Estimates, from a fitted model

# ML-estimated enthalpy of formation [eV/atom]
K<sub>6</sub>CeMg<sub>17</sub>Si<sub>11</sub> -0.28
Li<sub>6</sub>PbW<sub>3</sub>O<sub>14</sub> -2.20
Hf<sub>3</sub>TlBiTe<sub>9</sub> -0.68
CaFe<sub>4</sub> 0.06
TbClTe -2.02
Rb<sub>3</sub>Zn<sub>11</sub> -0.08
RbC<sub>3</sub> 0.12
Ba<sub>2</sub>CdXe<sub>2</sub>F<sub>10</sub> -2.43
dibromine pentoxide (Br<sub>2</sub>O<sub>5</sub>) 0.03
Al<sub>2</sub>Te -0.29
K<sub>7</sub>AsSe<sub>6</sub> -1.15
ZnI -0.62
Pr<sub>3</sub>Ta<sub>3</sub>Al<sub>2</sub>Ag<sub>2</sub>O<sub>16</sub> -3.05
In<sub>5</sub>Sn<sub>2</sub> -0.04
LaZr2Cl11 -2.22
CdY2O4 -3.18